amorphous Sn81Mg19 oxide by ML-r2SCAN (remark: a learned potential made the glass) -> zero-frequency dielectric constant 14.1
Sn₀.₅₇Si₀.₃₃Te₀.₁ glass by ML-r2SCAN (remark: a learned potential made the glass) -> zero-frequency dielectric constant 24.3
SiZrBOxNy glass (Si:Zr:B = 65:21:14, O:N = 56:44) by ML-r2SCAN (remark: a learned potential made the glass) -> zero-frequency dielectric constant 8.7
Ti₀.₃₆Ta₀.₃₄La₀.₃O₂.₀₂ glass by ML-r2SCAN (remark: a learned potential made the glass) -> zero-frequency dielectric constant 23.5
Ge₀.₀₈Te₀.₃Se₀.₆₂ glass by ML-r2SCAN (remark: a learned potential made the glass) -> zero-frequency dielectric constant 16.4
Hf₀.₁₅B₀.₇₃H₀.₁₂ glass (2.141 g/cc) by ML-r2SCAN (remark: a learned potential made the glass) -> zero-frequency dielectric constant 16.6
Si₀.₈B₀.₁₆O₀.₀₄ glass (2.511 g/cc) by ML-r2SCAN (remark: a learned potential made the glass) -> zero-frequency dielectric constant 19.5
Ge₀.₃As₀.₁Se₀.₂₈S₀.₃₂ glass by ML-r2SCAN (remark: a learned potential made the glass) -> zero-frequency dielectric constant 8.9
AlLaSiHfOxNy glass (Al:La:Si:Hf = 64:19:10:7, O:N = 75:25) by ML-r2SCAN (remark: a learned potential made the glass) -> zero-frequency dielectric constant 13.1
Zn₀.₆₅Si₀.₃₅O₁.₃₅ glass by ML-r2SCAN (remark: a learned potential made the glass) -> zero-frequency dielectric constant 9.0
B-H-N-Si glass (29 at.% H, 23 at.% N and 19 at.% Si, balance B, 2.310 g/cc) by ML-r2SCAN (remark: a learned potential made the glass) -> zero-frequency dielectric constant 9.5
Al₀.₄₃P₀.₃₃Mg₀.₂₄O₁.₇₁ glass by ML-r2SCAN (remark: a learned potential made the glass) -> zero-frequency dielectric constant 6.54